* LaNdSe2S (No. 147), 300 K: ML-r²SCAN phonon thermal conductivity (κph) 1.76 W/m-K
* NiMnO(PO4) (No. 9), 300 K: ML-r²SCAN+U phonon thermal conductivity (κph) 4.5 W/m-K
* Ba2VO4I (No. 57), 300 K: ML-r²SCAN phonon thermal conductivity (κph) 1.32 W/m-K
* Ca3Mg2As2SeS (R-3), at 300 K: ML-r²SCAN+rVV10 phonon thermal conductivity (κph) 3.9 W/m-K
* SiSe (R-3m), at 300 K: ML-r²SCAN+rVV10 phonon thermal conductivity (κph) 8.3 W/m-K
* YSb3Te6 (P21/m), at 300 K: ML-r²SCAN+rVV10 phonon thermal conductivity (κph) 0.85 W/m-K
* YTl3S6 (No. 11), 300 K: ML-r²SCAN phonon thermal conductivity (κph) 0.79 W/m-K
* Na7Li7U2O12 (No. 87), 300 K: ML-r²SCAN+U phonon thermal conductivity (κph) 2.61 W/m-K
* CaHAsO3 (P-1), at 300 K: ML-r²SCAN phonon thermal conductivity (κph) 2.76 W/m-K
* MgPt(BS3)2 (R-3), at 300 K: ML-r²SCAN phonon thermal conductivity (κph) 12.3 W/m-K
* Ca2SnCl6 (No. 87), 300 K: ML-r²SCAN+rVV10 phonon thermal conductivity (κph) 0.92 W/m-K
* MgCdSi3S8 (No. 84), 300 K: ML-r²SCAN+rVV10 phonon thermal conductivity (κph) 1.51 W/m-K